Surrogate-model predictions

wurtzite GaN, Ge_Ga substitutional defect as a nearest neighbour of interstitial Fe by ML-predicted HSE06 => binding energy (positive if they attract) (Fermi level at the valence band's top) -1.28 eV
YF3, Pd(i) with charge +1, orthorhombic by ML-predicted r2SCAN => migration barrier 1.32 eV
ferroelectric orthorhombic HfO2, vacancy left by a missing O atom and As occupying one Hf site on neighbouring sites by surrogate HSE06 (remark: shallow levels aren't counted) => location of ε(+3/+1) above the valence band edge 2.84 eV
theta-Al2O3, Co interstitial and a vacant O site side by side by estimated HSE06 (remark: shallow levels aren't counted) => transition level for +1/0 relative to the VBM 5.18 eV
ZrO2 in P21/c, Bi atom at an interstitial site [+5], monoclinic by ML-predicted HSE06 => migration enthalpy 2.26 eV
SiC in P63mc, As on the C site paired with a C vacancy carrying total charge -1, 4H by surrogate r2SCAN => activation energy for migration 4.14 eV
rhombohedral lanthanum aluminate in R-3c, defect pair of the vanadium interstitial and Al-site K by ML-estimated HSE06 hybrid DFT => complex binding energy ((K_Al–vanadium_i)⁺³ from K_Al⁰ + vanadium_i⁺³, positive if bound) 1.1 eV
MgO in Fm-3m, lithium in place of one magnesium atom next to a Sb_Mg substitution by surrogate HSE06 (remark: shallow levels aren't counted) => 0/-2 level relative to the VBM 5.88 eV
ZnS in F-43m, nitrogen migration by the vacancy mechanism, zinc-blende, on S's site, paired with a vacancy of S, charge +1 by ML-estimated HSE06 => migration barrier 2.05 eV
wurtzite ZnO, Li_i-Li_i pair by surrogate HSE06 => complex binding energy, Li_i(+1) + Li_i(+1) → Li_i–Li_i(+2) -0.32 eV
Cu2O in Pn-3m, interstitial P diffusion, cuprite, charge +5 by ML-predicted r2SCAN => migration barrier 1.67 eV
ZrSiO4 in I41/amd, interstitial Sn with charge 0, zircon-type by surrogate r2SCAN => kinetic barrier to long-range diffusion 0.36 eV